Estimated by a model fitted to DFT

## AlSb (100) (F-43m) with a LaRh2 (100) (Fd-3m) overlayer
surrogate r2SCAN+rVV10 results
remark: this method failed a lab check: work of separation
work of separation: 2.72 J/m²

## TiN (100) (Fm-3m) with a LiGa (100) (Fd-3m) overlayer
surrogate r2SCAN+rVV10 results
work of separation: 1.55 J/m²

## MgRh2O4 (110) (Fd-3m) with a Cr (110) (Im-3m) overlayer
surrogate r2SCAN+rVV10 results
remark: this method failed a lab check: work of separation
work of separation: 4.14 J/m²

## Cu2ZnSnS4 (001) (I-4) with a TbMg (100) (Pm-3m) overlayer
surrogate r2SCAN+rVV10 results
remark: this method failed a lab check: work of separation
work of separation: 3.57 J/m²

## LaSb5O12 (10-14) (R-3m) with a Nb3Pt (110) (Pm-3n) overlayer
surrogate r2SCAN+rVV10 results
remark: this method failed a lab check: work of separation
work of separation: 4.31 J/m²

## Fddd TiSi2(010) on P4/mmm FePt(100)
surrogate r2SCAN+rVV10 results
work of separation: 4 J/m²

## Tl (10-11) (P63/mmc) with a Ta2AlC (0001) (P63/mmc) overlayer
surrogate r2SCAN+rVV10 results
work of separation: 2.32 J/m²

## GaP (110) (F-43m) with an Yb (111) (Fm-3m) overlayer
surrogate r2SCAN+rVV10 results
remark: this method failed a lab check: work of separation
work of separation: 1.69 J/m²